ML estimates for possibly hypothetical materials.

With ML-r2SCAN meta-GGA, we obtain for a MnLa3Si5(10-11) slab in P-62m, #189 an electron work function of 3.26 eV.
With ML-r²SCAN+rVV10, we obtain for Ca2Ba2SbAsO in I4mm, #107 (temp. 300 K) a phonon thermal conductivity of the isotopically pure crystal of 3.13 W m⁻¹ K⁻¹.
With ML-r²SCAN+rVV10 with HSE06 band edges, we obtain for monolayer GeSe on Rh(111) (remark: this method failed a lab check) a φ_Bn of 0.79 eV.
Calculations on In3U3I2Br3F9 in P-1, #2 with ML-r²SCAN+rVV10 yield a shear modulus μ of 11.0 GPa.
With ML-r²SCAN+rVV10, we obtain for a film of trigonal Ti3O(0001) on chalcopyrite CuBS2(103) (remark: this method failed a lab check) a work of separation of 3.16 J/m2.
Calculations on a Ba3Ca/amorphous ZrO2 gate stack with ML-r2SCAN meta-GGA (remark: a learned potential made the glass) yield a work of adhesion W_ad for rigid separation of 3.04 J/m2.
With ML-r2SCAN meta-GGA, we obtain for BeBaGeO4 in Cm, #8 an electronic part of the relative permittivity (ε_el) of 3.08.
With ML-PBEsol+U, we obtain for LaPuZn2As2O2 in P4mm (remark: without LO-TO splitting) a highest Γ-point phonon frequency of 409 cm⁻¹.